# Surrogate-model predictions for materials that may not exist

Q: What does ML-r2SCAN+rVV10 give for amorphous Zr42Se38Si20 oxide (remark: a learned potential made the glass)?
A: The modulus of elasticity in tension is 66 GPa.

Task: estimate the ML-r2SCAN+rVV10 result for amorphous In45Ta28Ga27 oxide (remark: a learned potential made the glass).
Answer: modulus of elasticity in tension 104 GPa

Q: What does ML-r2SCAN+rVV10 give for amorphous In–Sn–Si–O (18.2 at.% In, 13.5 at.% Sn, 4.7 at.% Si and 63.6 at.% O) (remark: a learned potential made the glass)?
A: The modulus of elasticity in tension is 108 GPa.

Q: What does ML-r2SCAN+rVV10 give for amorphous C96B4 oxynitride with 25% N (remark: a learned potential made the glass)?
A: The modulus of elasticity in tension is 50.0 GPa.

Q: What does ML-r2SCAN+rVV10 give for amorphous La–Hf–Ga–Al–O (20.3 at.% La, 8.8 at.% Hf, 5 at.% Ga, 4.2 at.% Al and 61.8 at.% O) (remark: a learned potential made the glass)?
A: The modulus of elasticity in tension is 96 GPa.

Task: estimate the ML-r2SCAN+rVV10 result for amorphous Ta–La–Y–O (15.3 at.% Ta, 9.5 at.% La, 9.2 at.% Y and 66.1 at.% O) (remark: a learned potential made the glass).
Answer: modulus of elasticity in tension 95 GPa

Task: estimate the ML-r2SCAN+rVV10 result for amorphous Al–Mg–O (30.5 at.% Al, 11.9 at.% Mg and 57.6 at.% O) (remark: a learned potential made the glass).
Answer: modulus of elasticity in tension 142 GPa

Task: estimate the ML-r2SCAN+rVV10 result for amorphous Al–Hf–Si–O–N (17.3 at.% Al, 12.7 at.% Hf, 11.1 at.% Si, 29.4 at.% O and 29.4 at.% N) (remark: a learned potential made the glass).
Answer: modulus of elasticity in tension 170 GPa

Task: estimate the ML-r2SCAN+rVV10 result for amorphous Ta56Al23La21 oxide (remark: a learned potential made the glass).
Answer: modulus of elasticity in tension 94 GPa

Q: What does ML-r2SCAN+rVV10 give for amorphous Al–La–Ba–O (19.7 at.% Al, 12.6 at.% La, 9.6 at.% Ba and 58.1 at.% O) (remark: a learned potential made the glass)?
A: The modulus of elasticity in tension is 73 GPa.

Q: What does ML-r2SCAN+rVV10 give for amorphous Sn–La–O (19.8 at.% Sn, 16.2 at.% La and 64 at.% O) (remark: a learned potential made the glass)?
A: The modulus of elasticity in tension is 98 GPa.

Task: estimate the ML-r2SCAN+rVV10 result for amorphous Si53Al27Zr12B8 oxynitride with 70% N (remark: a learned potential made the glass).
Answer: modulus of elasticity in tension 185 GPa